Cr3OF5 (C2/m)
functional: ML-r2SCAN+U
predicted band gap: 1.2 eV

monoclinic La3CaO2 (#12)
functional: ML-r2SCAN
shear modulus: 21 GPa

trigonal Ra5Pt2O9 (#150), (Ra_Pt + Pt_Ra) defect complex, charge: 0
functional: ML-r2SCAN
energy to exchange two nearby atoms: 3.8 eV

Ba2SO5 (Fmm2)
functional: ML-HSE06
predicted band gap: 5.7 eV

rock salt-structured potassium chloride (110)–cadmium(0001) interface
functional: ML-r2SCAN+rVV10 with HSE06 band edges
electron barrier: 2.6 eV

cubic MgAg2Al (#225)
functional: ML-r2SCAN
plasma frequency: 7.9 eV

C17H15N3S2 (P-1)
functional: ML-r2SCAN+rVV10
mean electron effective mass: 6 m_e

monoclinic Rb3(SeH)Se (#14), (104) slab
functional: ML-r2SCAN+rVV10
surface energy: 0.3 J/m2